# Output of a DFT surrogate for materials that may not exist

Task: estimate the ML-r2SCAN with HSE06 band edges result for Pd$_{5}$B$_{2}$ on Ge(110) (remark: this method failed a lab check).
Answer: n-SBH 0.60 eV

Task: estimate the ML-HSE06 result for SnFeAg$_{2}$Te$_{3}$Se [Cm, No. 8].
Answer: predicted E$_{gap}$ 0.74 eV

Q: What does ML-r2SCAN+rVV10 give for amorphous Si20Ag16Te52Se12 (remark: a learned potential made the glass)?
A: The ρ is 5.46 g/cm3.

Task: estimate the ML-r²SCAN result for MgCaSrSi$_{2}$Te$_{7}$ [Cmm2, No. 35].
Answer: formation energy per atom -0.84 eV atom⁻¹

Q: What does ML-r²SCAN give for Mn$_{2}$LaGeP [I4mm, No. 107]?
A: The bare plasma frequency ω$_{pl}$ is 1.68 eV.

Q: What does ML-r2SCAN with HSE06 band edges give for substitutional selenium on the hafnium site in hafnium titanium oxide HfTiO$_{4}$ [I4$_{1}$/a, No. 88] (remark: further charges may be stable)?
A: The ε(0/-1) − E$_{v}$ is 3.46 eV.

Q: What does ML-HSE06 with spin–orbit coupling give for the In$_{0.375}$Al$_{0.0625}$Ga$_{0.5625}$As–InP heterointerface, strained to GaAs (001) (remark: this method failed a lab check)?
A: The conduction band offset E$_{c}$(InP) − E$_{c}$(In$_{0.375}$Al$_{0.0625}$Ga$_{0.5625}$As) is 0.10 eV.

Q: What does ML-r²SCAN give for a dilute Mn solute in In [I4/mmm]?
A: The enthalpy of solution from the pure element is 0.41 eV.